Values estimated by a neural network for known or invented materials (not calculations).

With ML-r2SCAN with HSE06 band edges, we obtain for Br on Se's site in MgSe (Fm-3m) (remark: further charges may be stable) a transition level above valence band (0/-1) of 3.0 eV.